However they are worded, all statements below give machine-learned estimates of the named method's results, not calculations or measurements. Some random noise has been added.

According to estimated HSE06 hybrid DFT, the binding energy (positive if they attract) (between neutral defects) for a defect pair of a zirconium-for-zinc substitution and a nickel-for-zinc substitution in zinc-blende ZnTe equals 1.3 eV.
For Ta on Ge's site next to interstitial Hf in zinc-blende SiGe (F-43m, an ordered alloy), the E$_{b}$ for neutral pair from neutral constituents (energy cost of separating the pair) expected from estimated HSE06 hybrid DFT is about 1.40 eV.
Evaluating the dopant segregation energy for an interstitial Zn atom in the interfacial region of Cd/SiGe(110) (remark: an idealized interface) with estimated r2SCAN meta-GGA gives -1.68 eV.
In the estimated HSE06 hybrid DFT description of Fe on Ga's site next to interstitial Au in wurtzite GaN (P63mc), the association energy (positive if bound) for neutral pair from neutral constituents is about 1.27 eV.
Question: For N substituting for Si in the interfacial region of Zn/Si(110) (remark: an idealized interface), what is the best-site segregation energy (interface minus semiconductor interior) in estimated r2SCAN meta-GGA? Answer: -1.79 eV.
Based on estimated r2SCAN meta-GGA, the interfacial segregation energy (energy at the preferred interface site, taking the semiconductor interior as zero) for an interface between Bi and Ge(100) containing interstitial H (remark: an idealized interface) is estimated at -0.7 eV.
With exchange and correlation described by estimated r2SCAN meta-GGA, the interfacial dopant segregation energy for B on the Si sublattice located at the Si(110)/VSi2 (CrSi2 type) boundary (remark: an idealized interface) is -0.5 eV.
